Machine-learning estimates, not calculations

formula, method, remark, work of separation [J/m^2]
MgSiN2 (100) covered by Cd (0001), ML-estimated r²SCAN+rVV10, this method failed its lab check, 1.03
tetragonal zirconia-type HfO2 (001) covered by Fe (110), ML-estimated r²SCAN+rVV10, this method failed a lab check: a work of adhesion's change between two substrates, 1.76
cubic CdTe (100) with a cubic ZrIr3 (111) overlayer, ML-estimated r²SCAN+rVV10, this method failed a lab check: work of separation, 2.09
cubic BeS (100) with a cubic NiAl (110) overlayer, ML-estimated r²SCAN+rVV10, this method failed a lab check: work of separation, 1.12